- orthorhombic Pd₂ErSi in Pnma: ML-r²SCAN formation enthalpy -1.02 eV/atom
- tetragonal Bi₂O₂Te in I4/mmm, Hᵢ: an ML model of the study of a defect (r2SCAN, against HSE06's band edges) (remark: further charges may be stable) defect formation energy for a midgap Fermi level, minimized over the allowed atomic chemical potentials 1.24 eV
- a-Ni₇₁Si₂₉: ML-r²SCAN (remark: a learned potential made the glass) mass density 7.62 g cm⁻³
- monoclinic MgRb₂SiO₄ in C2/m, (111̄) slab: ML-LDA VBM depth below vacuum 3.97 eV
- NaAsF6 in Fm-3m, (100) surface: ML-r²SCAN VBM depth below vacuum 10.17 eV
- monoclinic ZnCd₃Sr₂As₄ in C2/m, (401) slab: ML-r²SCAN surface energy per unit area 0.53 J/m^2
- LaGdBe2SiO7 in C2, at 300 K: ML-r²SCAN isotope-pure lattice thermal conductivity (LTC) 4.3 W/mK
- MgInSbTe in Pmm2: ML-G0W0 with spin-orbit coupling predicted energy gap 1.13 eV
- RuAl(110)/TiC(001): ML-r2SCAN+rVV10 (remark: this method failed a lab check) W_sep 3.29 J/m^2
- non-crystalline Si₀.₆₁La₀.₃₁Ta₀.₀₈O₁.₀₆₃N₀.₅₄₈: ML-r²SCAN (remark: a learned potential made the glass) ΔEf -2.50 eV/atom
- Rb6Na3Ca4Al3Zn2As10 in C2/m: ML-r2SCAN+rVV10 mh 0.95 m_e
- tetragonal AgNi₃Ta₂ in P4/nmm, (001) slab: an ML model of the study of adsorption in HSE06+D4 (starting from r2SCAN+rVV10's structures) H adsorption energy (HSE06+D4) -0.11 eV